# Properties predicted by machine learning for real and hypothetical materials (not first-principles results)

* tetragonal Hf2O42Pb31Ti3 [I-42m, tetragonal]: an ML model of an optimally tuned hybrid with spin-orbit coupling predicted electronic band gap 2.39 eV
* tetragonal CaCuGe2Mg [I-4m2, tetragonal]: ML-r2SCAN modulus of elasticity in shear 45.4 GPa
* cubic Cu3O6TaZn2 [Pm-3m, cubic]: ML-r2SCAN electronic dielectric constant 5.67
* tetragonal RuTe2Th3 [P4/mmm, tetragonal], Te and Ru on each other's sites, charge: 0: ML-r2SCAN total energy change on exchanging the positions of two nearby atoms 2.08 eV